Values estimated by a neural network for real and hypothetical materials (not simulated directly)

We ran ML-r2SCAN meta-GGA on the (110) face of RuWZr (space group No. 74) and found that its specific surface energy is 2.78 J m-2. We ran ML-r2SCAN meta-GGA on Be₂CdSnTe₄ (space group No. 82) (temperature: 300) and found that its κ_L (avg., isotopically pure, 300 K, r2SCAN-BTE) is 3.6 W/m·K. When CaAg on GaAs(001) is calculated with ML-r²SCAN with HSE06 band edges (remark: this method failed a lab check), the electron Schottky barrier is 0.24 eV. We ran ML-r2SCAN meta-GGA on the (110) face of BCo₂Zn₂ (space group No. 127) and found that its work function φ is 4.26 eV. We ran ML-r²SCAN+rVV10 on GeMg₂P₄Si (space group No. 1) and found that its conduction-band effective mass is 0.50 m₀. We ran ML-HSE06 hybrid DFT on P₃₂Si₁₆SnZn₁₅ (space group No. 81) and found that its formation energy per atom is -0.32 eV/atom. When CdK₄P₂ (space group No. 166) (300 K) is calculated with ML-r²SCAN+rVV10, the lattice thermal conductivity κ_pure of isotopically pure material is 1.65 W/m·K. When WNi4 on O-terminated diamond(110) is calculated with ML-r²SCAN with HSE06 band edges (remark: this method failed a lab check), the electron Schottky barrier is 3.65 eV. When Br₁₂Cd₅Sr (space group No. 8) is calculated with ML-r²SCAN+rVV10, the conduction-band effective mass is 0.34 m₀. We ran ML-r2SCAN meta-GGA on BCF₈FrK (space group No. 11) and found that its hole effective mass is 37 m₀. We ran ML-r2SCAN meta-GGA on BiGa₃O₆ (space group No. 29) and found that its predicted bandgap energy is 3.44 eV. When interstitial Sb diffusion in GaSb (space group No. 216) (path: the easiest) is calculated with ML-r²SCAN+rVV10 on a learned potential's paths, the migration barrier E_m is 0.32 eV. When R-3m GeSb2Te4(0001) on Pnma Sb2S3(100) is calculated with ML-r²SCAN+rVV10 with HSE06 band edges, the VBM of GeSb₂Te₄ relative to Sb₂S₃ is 1.00 eV. We ran ML-r2SCAN meta-GGA on the (101̄1) face of B₂Be (space group No. 164) and found that its work function φ is 4.56 eV. When the (0001) face of B₆C₃La₂Ti (space group No. 166) is calculated with ML-r2SCAN meta-GGA, the DFT-r2SCAN adsorption energy of atomic hydrogen is -0.96 eV. We ran ML-r²SCAN+rVV10 with HSE06 band edges on the NbSe₂/single-layer MoSSe (Se side down) contact (remark: this method failed a lab check) and found that its electron Schottky barrier is 1.73 eV. When a neutral missing In atom (v_In) in Cr₂FeInO₈ (space group No. 12) (indium chemical potential at its upper limit) is calculated with ML-r2SCAN meta-GGA, the formation energy is 3.95 eV. We ran ML-r²SCAN+rVV10 with HSE06 band edges on P-3m1 SrZn2As2(0001) on Ia-3d Gd3Ga5O12(110) (remark: 4f levels left out) and found that its VBM of SrZn₂As₂ relative to Gd₃Ga₅O₁₂ is 3.31 eV. When the (11-1) surface of CsAuI2Cl2 (space group P21/c) is calculated with ML-r²SCAN+rVV10, the specific surface energy is 0.19 J m-2. We ran ML-r²SCAN+rVV10 on the (010) face of BiCa₃Sb (space group No. 59) (from the bulk band edges) and found that its E_vac − E_VBM is 3.08 eV. When Ag₁₇Se₅₄S₂₉ glass is calculated with ML-r²SCAN+rVV10 (remark: a learned potential made the glass), the energy of formation ΔE_f is 0.11 eV/atom. We ran ML-r2SCAN meta-GGA on CuSi3 (space group P21/m) and found that its formation energy per atom is 0.06 eV/atom. When MgW on amorphous ZrO2 is calculated with ML-r2SCAN meta-GGA (remark: a learned potential made the glass; this method failed a lab check), the effective work function is 3.54 eV. We ran ML-r²SCAN+rVV10 on 89Nb₂O₅-11La₂O₃ glass (mol%) (remark: a learned potential made the glass) and found that its energy of formation ΔE_f is -2.95 eV/atom. We ran ML-r²SCAN+rVV10 on V (110) deposited on wurtzite-type AlN (112̄0) (remark: this method failed a lab check) and found that its work of separation is 2.96 J m-2. We ran ML-r²SCAN+rVV10 with HSE06 band edges on cubic YN (100) contacted by B₂₇-TiB (001) (remark: this method failed a lab check) and found that its electron Schottky barrier is -0.29 eV. We ran ML-r2SCAN meta-GGA on B₂CdS₄ (space group No. 7) and found that its optical dielectric constant is 5.80. When substitutional Al on the O site (Al_O) in BiIn₃O₆ (space group No. 11) (at the allowed chemical potentials that minimize its formation energy) is calculated with ML-r²SCAN with HSE06 band edges (remark: further charges may be stable), the defect formation energy E^f for a mid-gap Fermi level is 4.77 eV. When P6/mmm CoSn(10-10) on Pm-3m TbMg(100) is calculated with ML-r²SCAN+rVV10 (remark: this method failed a lab check), the work of separation is 3.15 J m-2. We ran ML-r2SCAN meta-GGA on BiGeLaSi₂ (space group No. 129) and found that its plasma frequency is 5.14 eV. When Lu on Hf's site in HfO2 (space group P21/c) is calculated with ML-PBE0 (remark: further charges may be stable), the E(0/−1) - E_VBM is 0.88 eV. We ran ML-r2SCAN meta-GGA on 58Al₂O₃-28Nb₂O₅-14B₂O₃ glass (mol%) (remark: a learned potential made the glass) and found that its ε(0) is 11.2.